Neural-network predictions for known or invented materials (not first-principles results)

crystal & functional & unrelaxed work of separation [J/m²] \\
\hline
monolayer TiS$_3$ contacted by Ca$_2$N & ML-r2SCAN+rVV10 & 2.91 \\